# Surrogate-model predictions (not simulated directly)

| crystal | symmetry | method | average electron effective mass [m0] |
|---|---|---|---|
| CNGS (NbGa3Ca3Si2O14) | - | ML-r2SCAN | 1.97 |
| Zn(VO)2(PO4)2 | C2 | ML-r2SCAN+U | 4.6 |
| ZrZnF5 | P21/c | ML-r2SCAN | 5.1 |
| BaSr7Mn3Ti5O24 | Cm | ML-r2SCAN+U | 0.56 |
| AlZn2O2N | Pca21 | ML-r2SCAN+rVV10 | 0.29 |
| SrSnTeS | R3m | ML-r2SCAN+rVV10 | 0.34 |
| ScH6P3O12 | R-3c | ML-r2SCAN+rVV10 | 8.8 |
| Mg2Ba2SbPO | C2/c | ML-r2SCAN | 0.37 |